Properties predicted by machine learning for known or invented materials.

ML-r2SCAN run on Ba5 Hf12 N18 in P3̄1m, (0001) surface plane finished: work function Φ = 2.71 eV
ML-DD-RSH-CAM run on Ag2 Cd1 S4 Si1 in I4̄2m, vacant Ag site (VAg) (remark: further charges may be stable) finished: (0/-1) CTL above the VBM = 0.14 eV